Surrogate-model predictions

With estimated DFT (r2SCAN), we obtain for interstitial vanadium diffusion in zircon-type hafnium(IV) silicate (I4_1/amd) (charge state +5) a migration barrier of 1.09 eV.
Calculations on Mg on Si's site next to interstitial N in diamond cubic Si (Fd-3m) with ML-hybrid DFT (HSE06) (remark: shallow levels aren't counted) yield a transition level above valence band (+1/0) of 0.42 eV.
With estimated hybrid DFT (HSE06), we obtain for Cu migration by the interstitial mechanism in SiGe (F-43m) (ordered zinc-blende, charge -1) a migration barrier of 0.68 eV.
Calculations on a defect pair of a Ta substitutional on Ga and the Cu interstitial in gallium mononitride with estimated hybrid DFT (HSE06) yield a binding energy (positive if they attract) (between neutral defects) of 1.22 eV.
With surrogate hybrid DFT (HSE06), we obtain for a defect pair of an O-site vacancy and the Mn interstitial in monoclinic hafnium dioxide a binding energy (positive if they attract) (v_O(+2) + Mn_i(+4) → v_O–Mn_i(+6)) of -1.3 eV.
Calculations on O on Zr's site next to interstitial Co in HfZrO4 (Pc) (an ordered alloy) with ML-hybrid DFT (HSE06) (remark: shallow levels aren't counted) yield a transition level above valence band (-1/-2) of 3.92 eV.
With ML-predicted hybrid DFT (HSE06), we obtain for a defect pair of a C substitutional on Si and a Zn substitutional on Si in β-trisilicon tetranitride (remark: shallow levels aren't counted) a transition level above valence band (+1/0) of 0.22 eV.
With estimated hybrid DFT (HSE06), we obtain for a defect pair of a C substitutional on La and a Sr substitutional on La in hexagonal lanthanum(III) oxide (P-3m1) a binding energy (positive if they attract) (C_La(-3) + Sr_La(-1) → C_La–Sr_La(-4)) of -0.05 eV.
Calculations on a defect pair of a Sn substitutional on In and the Li interstitial in indium monophosphide with ML-estimated hybrid DFT (HSE06) yield a binding energy (positive if they attract) (between neutral defects) of -0.3 eV.
Calculations on a defect pair of a N substitutional on As and the C interstitial in gallium monoarsenide with ML-hybrid DFT (HSE06) yield a binding energy (positive if they attract) (between neutral defects) of 1.25 eV.
With surrogate hybrid DFT (HSE06), we obtain for a defect pair of a S substitutional and the Fe interstitial in germanium (remark: shallow levels aren't counted) a transition level above valence band (+1/0) of 0.51 eV.
Calculations on Cu on W's site next to Ga on W's site in 2H-WSe2 (P63/mmc) with ML-estimated hybrid DFT (HSE06) (remark: shallow levels aren't counted) yield a transition level above valence band (-2/-3) of 1 eV.
Calculations on a defect pair of a Ca substitutional on Mo and a Nb substitutional on Mo in 2H-molybdenum(IV) sulfide with ML-predicted hybrid DFT (HSE06) (remark: shallow levels aren't counted) yield a transition level above valence band (0/-1) of 0.2 eV.
Calculations on a defect pair of a Re substitutional on Al and a Ta substitutional on Al in sapphire (aluminium oxide) with surrogate hybrid DFT (HSE06) yield a binding energy (positive if they attract) (Re_Al(-2) + Ta_Al(-2) → Re_Al–Ta_Al(-4)) of 0.97 eV.
Calculations on Fe_i migration in diamond-cubic carbon (Fd-3m) (charge state +1) with estimated hybrid DFT (HSE06) yield a migration barrier of 1.34 eV.
Calculations on a defect pair of a W substitutional on Y and an O-site vacancy in C-type yttrium(III) oxide with estimated hybrid DFT (HSE06) (remark: shallow levels aren't counted) yield a transition level above valence band (+1/0) of 4.36 eV.